The (101) surface of CeMgSn [Pnma] was studied in ML-r2SCAN meta-GGA, where its surface energy σ equals 0.89 J m⁻². Within ML-HSE06 with spin–orbit coupling, an In0.125Al0.0625Ga0.8125As/In0.1875Al0.5Ga0.3125As0.25Sb0.75 heterostructure on In0.875Al0.125As(001) (remark: this method failed a lab check) is found to have a valence band offset E_v(In0.125Al0.0625Ga0.8125As) − E_v(In0.1875Al0.5Ga0.3125As0.25Sb0.75) of -0.12 eV. Within ML-r2SCAN meta-GGA, AuCo2V2 [No. 127] is found to have a ΔE_f of -0.03 eV atom⁻¹. Within ML-HSE06 hybrid DFT, a (0001)-oriented surface of RuLiF6 [No. 148] (from the bulk band edges) is found to have an ionization energy of 10.93 eV.